Estimated by a model fitted to DFT

ZnSe, Sc_Zn + V_Zn complex in the -1 charge state, zinc-blende
functional: ML-estimated HSE06
migration barrier: 1.47 eV

rhombohedral LaAlO3, nearest-neighbour pair of the Co interstitial and the V_O defect
functional: ML-HSE06
equilibrium binding energy at the valence band's top: -0.46 eV

wurtzite GaN (P63mc), In_Ga-Nb_Ga pair
functional: ML-HSE06
remark: shallow levels aren't counted
location of ε(+2/+1) above the valence band edge: 2.09 eV

InGaZnO4 (P2/m), nearest-neighbor pair of a Ta_Ga substitution and a N_O substitution, an ordered alloy
functional: ML-estimated HSE06
complex binding energy for total charge +1: 1.17 eV

zinc-blende GaAs, K_i-Ni_i pair
functional: ML-predicted HSE06
binding energy at E_F = mid-gap: 0.11 eV

HfZrO4 (Pc), Ga_Zr substitution paired with a silicon atom occupying a zirconium site, an ordered alloy
functional: ML-estimated HSE06
binding energy of the complex formed via Ga_Zr(0) + Si_Zr(+1) → Ga_Zr–Si_Zr(+1): 0.55 eV

alpha-Al2O3 (R-3c), complex of one As atom in place of a host O atom and a single Zn atom replacing Al at nearest-neighbour separation
functional: ML-estimated HSE06
binding energy when E_F lies at the valence band's top: 2.35 eV

bixbyite In2O3, nearest-neighbor pair of an extra, interstitial Cu atom and La replacing an In atom
functional: estimated HSE06
energy lowering upon pairing, La_In(+1) + Cu_i(+2) → La_In–Cu_i(+3): 0.02 eV

baddeleyite-type HfO2, first-neighbour pair formed by O occupying one Hf site and the Sn_Hf substitutional defect
functional: ML-predicted HSE06
remark: shallow levels aren't counted
ε(-3/-4) referenced to the valence band edge: 4.36 eV

2H-MoS2 (P63/mmc), As_S-Ga_Mo complex
functional: surrogate HSE06
remark: shallow levels aren't counted
thermodynamic charge transition level (-2/-3) from the valence band: 1.19 eV

zinc-blende SiGe, Al substituting for Ge and Ag at a site normally held by Ge on neighbouring sites, an ordered alloy
functional: surrogate HSE06
binding energy associated with Ag_Ge(-1) + Al_Ge(-1) → Ag_Ge–Al_Ge(-2): -0.02 eV

rock-salt MgO, 1NN complex of one Be atom in place of a host Mg atom with one Na atom in an interstitial position
functional: estimated HSE06
reaction energy gain for Be_Mg(+1) + Na_i(+1) → Be_Mg–Na_i(+2): 0.16 eV

alpha-SnO (P4/nmm), As on the O site paired with interstitial F
functional: surrogate HSE06
binding energy at E_F = mid-gap: 0.43 eV

zinc-blende InP (F-43m), interstitial Fe paired with a Na atom at an interstitial site
functional: ML-HSE06
remark: shallow levels aren't counted
energy of the +2/+1 transition above the valence band top: 0.65 eV

orthorhombic Si2N2O, vacancy-assisted C on N sites (with V_N) in charge state 0
functional: surrogate r2SCAN
migration enthalpy: 4.47 eV

4H-SiC (P63mc), Be on Si's site next to In on C's site
functional: ML-predicted HSE06
remark: shallow levels aren't counted
thermodynamic charge transition level (-1/-2) from the valence band: 2.39 eV

GaSb (F-43m), platinum migration by the interstitial mechanism, zinc-blende, charge 0
functional: ML-predicted HSE06
migration energy: 0.56 eV

bulk 2H-WSe2, H interstitial and one Cu atom in an interstitial position side by side
functional: estimated HSE06
remark: shallow levels aren't counted
transition level below conduction band (+2/+1): 0.68 eV

rock-salt TaC, As_C–V_C pair
functional: ML-predicted r2SCAN
long-range migration barrier: 4.03 eV

SiO2 (P3221), vanadium migration by the interstitial mechanism, α-quartz, charge +1
functional: estimated r2SCAN
migration barrier: 0.67 eV

bixbyite Y2O3, As_O-C_O complex
functional: ML-HSE06
binding energy (positive if they attract) (As_O(-1) + C_O(+1) → As_O–C_O(0)): 2.46 eV

zinc-blende ZnS, one Mo atom in place of a host Zn atom in the first coordination shell of the V_S defect
functional: estimated HSE06
binding energy for Mo_Zn(0) + v_S(+2) → Mo_Zn–v_S(+2): 0.58 eV

hafnon (HfSiO4), K_Hf-Te_O complex
functional: ML-predicted HSE06
remark: shallow levels aren't counted
ε(+1/-1) above the valence band maximum: 2.06 eV

monoclinic ZrO2, W on Zr's site next to interstitial Fe
functional: ML-estimated HSE06
remark: shallow levels aren't counted
energy of the +2/+1 transition above the valence band top: 3.27 eV

cubic BAs (F-43m), single Sb atom replacing B directly beside one Ga atom in place of a host As atom
functional: surrogate HSE06
neutral binding energy: 3.43 eV

bulk hexagonal BN, interstitial Ru atoms, q = +3
functional: ML-estimated r2SCAN
migration barrier: 1.03 eV

tetragonal SrTiO3, interstitial Be atom directly beside P at a site normally held by Sr
functional: surrogate HSE06
remark: shallow levels aren't counted
thermodynamic +1/-1 level above the valence band: 3.32 eV

cubic Sc2O3 (Ia-3), Mg occupying one Sc site with a vacancy left by a missing Sc atom as its nearest neighbour
functional: estimated HSE06
remark: shallow levels aren't counted
thermodynamic -2/-4 level above the valence band: 2.13 eV

wurtzite ZnO, nearest-neighbor pair of a N_i interstitial and an extra, interstitial hydrogen atom
functional: ML-predicted HSE06
remark: shallow levels aren't counted
energy of the +1/0 transition above the valence band top: 0.75 eV

CuAu-I ordered InGaAs2, Mg-on-In substitution adjacent to the Ge-on-Ga substitution, an ordered alloy
functional: surrogate HSE06
charge-conserving binding energy for Ge_Ga(+1) + Mg_In(-1) → Ge_Ga–Mg_In(0): 0.26 eV

wurtzite BeO (P63mc), As on O's site next to In on Be's site
functional: ML-predicted HSE06
remark: shallow levels aren't counted
ε(+3/+2) − E_V: 0.89 eV

wurtzite AlN, nearest-neighbor pair of an extra, interstitial Fe atom and Te in place of one N atom
functional: surrogate HSE06
binding energy (positive if they attract) (Te_N(+1) + Fe_i(+2) → Te_N–Fe_i(+3)): -0.78 eV